However they are worded, all statements below give machine-learned estimates of the named method's results, not calculations or measurements. Some random noise has been added.

In this work, the cumulative binding energy for a vacancy whose nearest neighbours include one C and two Sb in Si (Fd-3m) (remark: all defects neutral) at the ML-HSE06 level is about 4.0 eV.
The entry for the Co_i defect at the interface of Ni2Ge (Co2Si type) on Si(110) (remark: an idealized interface) records the ML-r2SCAN dopant segregation energy (best interface site relative to the semiconductor interior, negative if the interface is preferred) as about -1.85 eV.
Result for a single ZnAl3V defect in Si, ML-HSE06 level, total neutral-cluster binding energy: about 5.4 eV.
The ML-r2SCAN value of the segregation energy (dopant energy at the best interface site minus that inside the semiconductor) for interstitial Ru in the interfacial region of CaSi/Si(110) (remark: an idealized interface) is about -1.3 eV.
Here the binding energy for the 1NN complex of a single Ti atom replacing Hf with the Ca_Hf substitutional defect in monoclinic HfO2 (remark: all defects neutral) is given by ML-HSE06 as 0.8 eV.
ML-HSE06 puts the pair binding energy (neutral charge states, negative if unbound) for a single Hf vacancy and the Mo-on-Hf substitution on neighbouring sites in hafnon, HfSiO4 at 3.6 eV.
What does ML-r2SCAN give for the solute segregation energy (energy with the dopant at its preferred interface site less that with it in the semiconductor) of an interface between Fe3Si and SiGe(110) containing the O interstitial (remark: an idealized interface)? -2.4 eV.
Our ML-HSE06 estimate of the pair binding energy (energy of the isolated neutral defects minus that of the neutral pair) for one C atom in an interstitial position and substitutional C on the O site side by side in anatase TiO2 is 3.27 eV.
ML-r2SCAN segregation energy for one F atom in an interstitial position at the interface of Hf2Cu on Si(110) (remark: an idealized interface): -1.62 eV.
If you need the energy of segregation (dopant at the optimal interface site minus dopant in the semiconductor) for Zr3In on Si(001) with a single Mo interstitial at the interface (remark: an idealized interface), ML-r2SCAN gives -2.8 eV.
